Estimates for ideal, clean interfaces

Compound  Method  Remark  Work of separation per unit area [J/m²]
hexagonal NbN(10-10)/hexagonal CuScO2(11-20) interface  surrogate r²SCAN+rVV10  this method failed a lab check: work of separation  0.97
monoclinic MoO2(10-1)/tetragonal Nb5Ge3(101) interface  surrogate r²SCAN+rVV10  -  2.95
cubic Laves phase YNi2(100)/tetragonal Zn3P2(001) interface  surrogate r²SCAN+rVV10  this method failed a lab check: work of separation  2.54
cubic RhSi(110)/cubic MgPd(110) interface  surrogate r²SCAN+rVV10  -  2.91
hexagonal Mo2GaC(0001)/tetragonal YSi2(001) interface  surrogate r²SCAN+rVV10  -  4.27
α-Pt2Si(101)/fcc Pb(100) interface  surrogate r²SCAN+rVV10  -  1.86
D03 Fe3Si(110)/orthorhombic LaInO3(100) interface  surrogate r²SCAN+rVV10  this method failed a lab check: work of separation  2.41
orthorhombic IrGe(001)/hcp Lu(10-11) interface  surrogate r²SCAN+rVV10  -  4.22
cubic Ir(111)/rhombohedral MgCN2(11-20) interface  surrogate r²SCAN+rVV10  this method failed a lab check: work of separation  1.21
Pu2C3-type Y2C3(100)/L12 ThRh3(100) interface  surrogate r²SCAN+rVV10  -  3.97
body-centered tetragonal In(110)/cubic ScSe(100) interface  surrogate r²SCAN+rVV10  -  0.89
monoclinic NbSb2(10-1)/rhombohedral LaAlO3(0001) interface  surrogate r²SCAN+rVV10  this method failed a lab check: work of separation  0.58
MAX-phase Zr2InN(10-10)/orthorhombic Ca3VN3(100) interface  surrogate r²SCAN+rVV10  this method failed a lab check: work of separation  0.85
cubic ScAl3(100)/tetragonal TiAl(001) interface  surrogate r²SCAN+rVV10  -  5
L12 ThRh3(100)/cubic NaCl(100) interface  surrogate r²SCAN+rVV10  this method failed a lab check: work of separation  0.78
cubic Li3Sb(100)/orthorhombic AlTaO4(010) interface  surrogate r²SCAN+rVV10  -  1.64